According to ML-r2SCAN meta-GGA, ZnTlCr<sub>4</sub>S<sub>8</sub> (#216) has a spin polarisation of current of 32 %.